Compound & Symmetry & Case & Functional & Result \\
\hline
(10-12) hexagonal Ni2Fe3Y surface & P6/mmm, #191 & - & ML-DFT (r2SCAN) & adsorption energy of OH by r2SCAN -1.91 eV \\
(10-10) hexagonal CuCr2C surface & P6_3/mmc, #194 & - & ML-DFT (r2SCAN) & adsorption energy of H by r2SCAN -0.45 eV \\
(001) monoclinic Sr2CuV2O8 surface & C2/m, #12 & - & ML-DFT (r2SCAN) & adsorption energy of H by r2SCAN -0.49 eV \\
(111) cubic Cu16Te7 surface & I-43m, #217 & - & ML-DFT (r2SCAN) & adsorption energy of O by r2SCAN 1.16 eV \\
(01-12) rhombohedral Fe2C surface & R-3m, #166 & - & an ML model of the study of adsorption in HSE06 (starting from r2SCAN's structures) & adsorption energy of O by HSE06 0.02 eV \\
(01-18) rhombohedral Al4Ni15V surface & R-3m, #166 & - & ML-RPBE & adsorption energy of N by RPBE -0.68 eV \\
Hf3Sc4Zn3Ga & C2/m & (20-1) surface & ML-DFT (r2SCAN) & adsorption energy of O by r2SCAN -3.46 eV \\
(131) orthorhombic Zn2CaGd surface & Cmcm, #63 & - & ML-RPBE & adsorption energy of H by RPBE -0.53 eV \\
Nb6Pd7Se4S3 & P6/mmm & (10-10) surface & ML-RPBE & adsorption energy of O by RPBE -1.37 eV \\
Al10Cr3Ni5B2Au4 & P1 & (100) surface & ML-DFT (r2SCAN) & adsorption energy of CH3 by r2SCAN 0.22 eV \\
(120) orthorhombic WMo2Al8Nb surface & Pmn2_1, #31 & - & ML-RPBE & adsorption energy of S by RPBE -2.02 eV \\
(11-20) rhombohedral MgCa4O6 surface & R-3c, #167 & - & ML-DFT (r2SCAN) & adsorption energy of H by r2SCAN -1.40 eV \\
(110) cubic NiRh surface & Pm-3m, #221 & - & ML-RPBE & adsorption energy of H by RPBE -0.40 eV \\
(10-10) trigonal Ir2AlO6 surface & P321, #150 & - & ML-RPBE & adsorption energy of CO by RPBE -1.72 eV \\
(010) orthorhombic Ni8MgY7Se8 surface & Imm2, #44 & - & ML-RPBE & adsorption energy of S by RPBE -1.61 eV \\
(10-14) rhombohedral HfZrC2 surface & R-3m, #166 & - & an ML model of the study of adsorption in HSE06 (starting from r2SCAN's structures) & adsorption energy of N by HSE06 -0.18 eV \\
(111) cubic Ni3HoS4 surface & Pm-3n, #223 & - & ML-DFT (r2SCAN) & adsorption energy of H by r2SCAN -0.30 eV \\
(111) cubic Zn4IrTi surface & F-43m, #216 & - & ML-RPBE & adsorption energy of H by RPBE -0.56 eV \\
Hf2AuZn & P4/mmm & (001) surface & ML-RPBE & adsorption energy of OH by RPBE -1.61 eV \\
(010) monoclinic ScCu surface & C2/m, #12 & - & ML-RPBE & adsorption energy of CH3 by RPBE 0.06 eV \\
(001) orthorhombic Ga2MgSr surface & Pmma, #51 & - & ML-RPBE & adsorption energy of CO by RPBE -0.46 eV \\
TiPt6Sn & P4/mmm & (001) surface & ML-DFT (r2SCAN) & adsorption energy of OOH by r2SCAN 3.34 eV \\
Tc3N & P63/mmc & (0001) surface & ML-RPBE & adsorption energy of N by RPBE -0.58 eV \\
Ti3CoN2 & Immm & (010) surface & an ML model of the study of adsorption in HSE06 (starting from r2SCAN's structures) & adsorption energy of N by HSE06 -1.17 eV \\